Estimates for ideal, clean interfaces

Fm-3m Ar(111) on I-42m Cu2CdSiTe4(001) was studied in surrogate r2SCAN+rVV10, where its work of separation equals 0.1 J/m2.